Estimates from a network trained on simulations for materials that may not exist (not first-principles results).

compound  theory  interface dipole Δ [eV]
F-43m GaAs(110) on Cmce Bi2TeO6(010)  ML-r²SCAN+rVV10  -0.59
InGaSb<sub>2</sub> (001) [zincblende (100)] on BaSiN<sub>2</sub> (010)  ML-r²SCAN+rVV10  2.90
TaSi<sub>2</sub> (10-10) on AgAlTe<sub>2</sub> (101)  ML-r²SCAN+rVV10  -0.82
rhombohedral GeTe (11-20) on BeSe (110)  ML-r²SCAN+rVV10  -0.21
hexagonal CdS (10-10) on La<sub>2</sub>O<sub>2</sub>S (0001)  ML-r²SCAN+rVV10  1.27
YB<sub>12</sub> (110) on CuInSe<sub>2</sub> (101)  ML-r²SCAN+rVV10  -0.01
Mg<sub>2</sub>Si (110) on Si (111)  ML-r²SCAN+rVV10  -1.03
Ta<sub>2</sub>C (01-11) on RbYS<sub>2</sub> (10-14)  ML-r²SCAN+rVV10  2.14
AlF<sub>3</sub> (01-12) on LaInO<sub>3</sub> (110)  ML-r²SCAN+rVV10  2.99
MoSe<sub>2</sub> (0001) on CaO (100), coincidence cell 2  ML-r²SCAN+rVV10  0.43
Pt<sub>2</sub>Si (112) on ZnSb<sub>2</sub>O<sub>6</sub> (100)  ML-r²SCAN+rVV10  -1.24
bcc W (110) on hexagonal CdS (0001)A  ML-r²SCAN+rVV10  0.30
YN (100) on CdF<sub>2</sub> (111)  ML-r²SCAN+rVV10  -1.11
P21/c Co2Al9(101) on P63/mmc InGaO3(0001)  ML-r²SCAN+rVV10  -0.24
Er (0001) on KAuO<sub>2</sub> (001)  ML-r²SCAN+rVV10  1.25
BeO (11-20) on AlGaAs<sub>2</sub> (112) [zincblende (110)]  ML-r²SCAN+rVV10  -0.90
NbC (100) on AlGaAs<sub>2</sub> (100) [zincblende (110)]  ML-r²SCAN+rVV10  -1.07
MgSiN<sub>2</sub> (120) on AlGa<sub>3</sub>N<sub>4</sub> (010) [wurtzite (11-20)]  ML-r²SCAN+rVV10  -0.51
SrO<sub>2</sub> (001) on LiH (100)  ML-r²SCAN+rVV10  -0.22
Im-3m Na(110) on Pnnm RuP2(010)  ML-r²SCAN+rVV10  -2.28
AlO<sub>2</sub>H (100) on Sb<sub>2</sub>Se<sub>3</sub> (101)  ML-r²SCAN+rVV10  -0.14
CuBS<sub>2</sub> (110) on TlCl (110), coincidence cell 2  ML-r²SCAN+rVV10  0.69
Pd<sub>4</sub>S (110) on Zr<sub>2</sub>N<sub>2</sub>S (0001)  ML-r²SCAN+rVV10  0.24
P63/mmc CrSb(10-11) on P63/mmc AgCoO2(10-10)  ML-r²SCAN+rVV10  -1.21
Na<sub>2</sub>PtO<sub>2</sub> (010) on La<sub>2</sub>SiO<sub>5</sub> (100)  ML-r²SCAN+rVV10  0.36
Hf (0001) on cubic ZnS (100), coincidence cell 2  ML-r²SCAN+rVV10  -1.25
RuB<sub>2</sub> (110) on CaTiO<sub>3</sub> (010)  ML-r²SCAN+rVV10  1.22
TiB<sub>2</sub> (10-12) on As<sub>2</sub>Se<sub>3</sub> (010)  ML-r²SCAN+rVV10  -1.37
tetragonal PbTiO<sub>3</sub> (210) on NaYS<sub>2</sub> (10-14), coincidence cell 2  ML-r²SCAN+rVV10  -0.16
P4/mmm MnPd(001) on P4/nmm ThOSe(001)  ML-r²SCAN+rVV10  -0.38
SrGa<sub>4</sub>O<sub>7</sub> (100) on HfS<sub>2</sub> (0001)  ML-r²SCAN+rVV10  0.51
Fd-3m C(111) on P-4m2 CdZnTe2(100) [zincblende (110)]  ML-r²SCAN+rVV10  1.44